Surrogate-model predictions

cubic Li3Sb(110) covered by rhombohedral NaLuS2(10-14); ML-r²SCAN+rVV10; work of separation 0.6 J/m²
rhombohedral AlF3(01-12) covered by tetragonal TiAl(101); ML-r²SCAN+rVV10 (remark: this method failed a lab check: work of separation); work of separation 0.79 J/m²
C15 MgCu2(100) covered by B2 TbMg(110); ML-r²SCAN+rVV10; work of separation 2.37 J/m²
rhombohedral RbYS2(10-14) covered by cubic ScAl3(110); ML-r²SCAN+rVV10 (remark: this method failed a lab check: work of separation); work of separation 0.84 J/m²